Machine-learning estimates, not calculations

[ML-r2SCAN+rVV10] Pm-3m NbRh3(110) on P63/mmc Cr2AlC(0001): W_sep = 5.1 J/m^2
[ML-r2SCAN+rVV10] tetragonal niobium arsenide (001)/cubic zinc selenide (100) (remark: this method failed a lab check: work of separation): W_sep = 1.76 J/m^2
[ML-r2SCAN+rVV10] orthorhombic vanadium monoboride (111)/orthorhombic copper germanide (001): W_sep = 3.29 J/m^2
[ML-r2SCAN+rVV10] I4/mmm Bi2O2Te(112) on P63mc InN(10-10): W_sep = 1.48 J/m^2
[ML-r2SCAN+rVV10] orthorhombic Sr₂PdO₃ (001)/trigonal praseodymium(III) oxide (0001): W_sep = 1.16 J/m^2
[ML-r2SCAN+rVV10] tetragonal pentatungsten trisilicide (101)/trigonal calcium metaantimonate (10-11) (remark: this method failed a lab check: work of separation): W_sep = 2.71 J/m^2
[ML-r2SCAN+rVV10] I4/mcm Ta5Ge3(101) on Fm-3m VH2(111): W_sep = 2.95 J/m^2
[ML-r2SCAN+rVV10] gold (111) coating on W5Si3-structured pentamolybdenum trisilicide (101) (remark: this method has passed no lab check, and failed one on pairs that react): W_sep = 2.74 J/m^2
[ML-r2SCAN+rVV10] Pnma PtGe(001) on F-43m AlAs(100) (remark: this method failed a lab check: work of separation): W_sep = 1.88 J/m^2
[ML-r2SCAN+rVV10] hexagonal thulium (0001)/cubic ZrRu (110): W_sep = 3.4 J/m^2
[ML-r2SCAN+rVV10] tetragonal titanium trialuminide (112)/cubic rubidium auride oxide (110) (remark: this method failed a lab check: work of separation): W_sep = 0.37 J/m^2
[ML-r2SCAN+rVV10] orthorhombic Pd₃B (001)/cubic ZrRu (110): W_sep = 4.07 J/m^2